C5H6N2OS (P21/c); ML-r2SCAN with spin–orbit coupling; valence-band spin-splitting energy 0.00 meV
Mg<sub>2</sub>Ti<sub>3</sub>Ni<sub>4</sub>O<sub>9</sub>F<sub>6</sub> (P4/nmm); ML-r2SCAN meta-GGA; ΔE(VB1–VB2) 0.013 eV
Ca2Co2MgSn3 (Cm); ML-r2SCAN meta-GGA; elastic tensor component C<sub>33</sub> 93 GPa
NbPtZn<sub>5</sub> (P4/mmm); ML-r2SCAN meta-GGA; root-mean-square Fermi velocity 6.43 ×10⁵ m/s
MgHfPd<sub>2</sub>Sn<sub>2</sub> (I-42d); ML-r2SCAN meta-GGA; elastic tensor component C<sub>66</sub> 47.8 GPa
Lu<sub>3</sub>Ag<sub>4</sub>Ge<sub>4</sub> (Immm); ML-r2SCAN meta-GGA; elastic tensor component C<sub>33</sub> 183 GPa
Lu5Bi3O12 (I212121); ML-r2SCAN meta-GGA; electron Fröhlich coupling constant 3.50
Al5GaBi (P4/mmm); ML-r2SCAN meta-GGA; DOS at E<sub>F</sub> 0.392 per eV per atom